Fm-3m Cu(111) on C2/c LuNbO4(110)
functional: ML-r2SCAN+rVV10
remark: this method failed a lab check
work of separation: 0.90 J/m²

WO3 (Pbcn), interstitial S, in the growth that favours it most
functional: ML-r2SCAN with HSE06 band edges
remark: further charges may be stable
formation energy with Fermi level in mid gap: -1.16 eV

Co2 In1 Pd1 Si1 Y1 (R3m, #160)
functional: ML-DFT-r2SCAN
predicted band gap: 0.00 eV

amorphous Sb12Si13Se40S35
functional: an ML model of a learned potential
density: 3.37 g/cm³

PtCoO2(01-12) with a PaIr3(100) overlayer
functional: ML-r2SCAN+rVV10
remark: this method failed a lab check
work of separation: 3.37 J/m²

P28.6La8.1O22.8N40.5 glass
functional: ML-r2SCAN+rVV10
remark: a learned potential made the glass
formation energy: -1.68 eV/atom

SiGe (Ge content 96.875%)/Ge heterostructure, coherently strained to (001)-oriented Si0.25Ge0.75
functional: ML-HSE06 with spin–orbit coupling
remark: this method failed a lab check
hole barrier from the first layer into the second: -0.03 eV

H4 Si3 (I-42d, #122)
functional: ML-DFT-r2SCAN
remark: without LO-TO splitting
highest zone-center phonon frequency: 2051 cm⁻¹

amorphous Zr70Fe22Ni8
functional: ML-DFT-r2SCAN
remark: a learned potential made the glass
formation energy: 0.03 eV/atom

Ge15.4Y15.4Al6.5Ti3.2O38N21.4 glass
functional: ML-DFT-HSE06
remark: a learned potential made the glass
predicted gap with tail states: 3.62 eV

Hf1 Rb2 S5 Zn2 (Cmcm, #63)
functional: ML-r2SCAN+rVV10
mean lattice thermal conductivity with one isotope of each element at 300 K by the Boltzmann equation in r2SCAN: 1.58 W/(m K)

Ni(001) coating on CaWO4(112) (scheelite structure)
functional: ML-r2SCAN+rVV10 with HSE06 band edges
electron barrier: 1.36 eV

Pt6 Sn1 Zn1 (P4/mmm, #123), (102) surface
functional: ML-DFT-r2SCAN
surface energy: 1.61 J/m²

Ge1 Li2 Mg1 O4 (Pc, #7)
functional: ML-DFT-r2SCAN
electronic permittivity by r2SCAN: 2.80

Mn in Ag at 800 K
functional: ML-DFT-r2SCAN
free energy of segregation to grain boundaries: -0.01 eV

Al4 Ga1 Ge3 Mn8 (P4mm, #99), (104) surface
functional: ML-DFT-r2SCAN
surface energy: 1.19 J/m²

Ba (I41/amd, #141), dilute solid solution of lanthanum
functional: ML-DFT-r2SCAN
heat of solution from its element: 0.60 eV

Ni2In3 on GaSb(001)
functional: ML-DFT-r2SCAN
interface energy: 0.77 J/m²

Re2O4Cl5 (P1)
functional: ML-DFT-HSE06
predicted band gap: 2.30 eV

SiC0.587 glass (2.402 g/cm3)
functional: ML-r2SCAN+rVV10
remark: a learned potential made the glass
Young's modulus: 165 GPa

Be2 Bi1 Fe5 (P4/nmm, #129), (101) surface
functional: an ML model of the study of adsorption in HSE06+D4 (starting from r2SCAN's structures)
adsorption energy of F by HSE06+D4: -1.39 eV

TiMoB4 (Immm)
functional: ML-DFT-r2SCAN
predicted band gap: 0.00 eV

Cu1 Ir1 Si2 (P4/nmm, #129)
functional: ML-DFT-r2SCAN
bulk modulus: 198 GPa

Ge1 O6 Se2 (Pa-3, #205)
functional: ML-DFT-HSE06
electronic permittivity: 3.26

Ir2 S3 (R-3c, #167)
functional: ML-DFT-r2SCAN
bulk modulus: 181 GPa

ordered GeTe0.4S1.6 (P-1, #2)
functional: ML-r2SCAN and r2SCAN+rVV10
static dielectric constant: 7.5

FeTaO4 (I41md), neutral O vacancy, O-rich
functional: ML-DFT-r2SCAN
formation energy: 4.43 eV

O4 Sc2 Sr1 (P21/c, #14)
functional: ML-r2SCANh
electronic permittivity: 3.85

Fe3 Se1 (P4/nmm, #129), (001) surface
functional: ML-RPBE
adsorption energy of H by RPBE: 0.51 eV

Be2 Cs2 Na4 O5 (P42/mnm, #136)
functional: ML-DFT-r2SCAN
mean electron effective mass: 0.44 electron masses

P63mc BeO(0001)B on R-3m Ba3V2O8(0001)
functional: ML-r2SCAN+rVV10 with HSE06 band edges
valence offset (film less substrate): 0.37 eV

Hg3 Mo2 O7 (Cmc21, #36)
functional: ML-DFT-HSE06
predicted band gap: 1.67 eV